Machine-learning estimates, not calculations

ML-estimated r2SCAN+rVV10 gives HfSiS (001)/cubic CuI (110) (remark: this method failed a lab check: work of separation) an interfacial work of separation of 0.25 J m⁻².
ML-estimated r2SCAN+rVV10 gives P-62m Pd2Si(10-10) on Pnma MoGe2(001) an interfacial work of separation of 3.98 J m⁻².
ML-estimated r2SCAN+rVV10 gives Pm-3m Cu3Au(110) on Fd-3m Ti2C(110) an interfacial work of separation of 4.19 J m⁻².
ML-estimated r2SCAN+rVV10 gives Pm-3m TbHg(100) on Fd-3m C(110) (remark: this method failed a lab check: work of separation) an interfacial work of separation of 4.39 J m⁻².
ML-estimated r2SCAN+rVV10 predicts that hexagonal C (0001)/CuGaS2 (101) (remark: this method failed a lab check: work of separation) has an interfacial work of separation of 0.29 J m⁻².
ML-estimated r2SCAN+rVV10 predicts that β-MoTe2 (001)/Nb4N5 (100) has an interfacial work of separation of 0.89 J m⁻².
ML-estimated r2SCAN+rVV10 gives Ga (111)/Rb2SnCl6 (111) (remark: this method failed a lab check: work of separation) an interfacial work of separation of 0.48 J m⁻².
ML-estimated r2SCAN+rVV10 gives CaTi2O4 (001)/FePt (001) an interfacial work of separation of 2.75 J m⁻².
ML-estimated r2SCAN+rVV10 predicts that SrNbO3 (010)/Pd (110) has an interfacial work of separation of 2.8 J m⁻².
ML-estimated r2SCAN+rVV10 gives Ru2B3 (10-12)/Ca (111) an interfacial work of separation of 2.87 J m⁻².
ML-estimated r2SCAN+rVV10 gives Cmcm LaRh(010) on P4/mmm MnIr(110) an interfacial work of separation of 2.77 J m⁻².
ML-estimated r2SCAN+rVV10 predicts that NbRu (101)/LaBi (100) has an interfacial work of separation of 2.23 J m⁻².
ML-estimated r2SCAN+rVV10 predicts that LiF (100)/SrSnO3 (010) has an interfacial work of separation of 1.22 J m⁻².
ML-estimated r2SCAN+rVV10 gives Pm-3m TmAu(111) on Pm-3m BaSnO3(100) (remark: this method failed a lab check: work of separation) an interfacial work of separation of 3.27 J m⁻².
ML-estimated r2SCAN+rVV10 gives Fdd2 Y3Ge5(011) on Fm-3m Ac(100) an interfacial work of separation of 2.39 J m⁻².
ML-estimated r2SCAN+rVV10 gives Ag (100)/Ru2B3 (10-12) an interfacial work of separation of 2.82 J m⁻².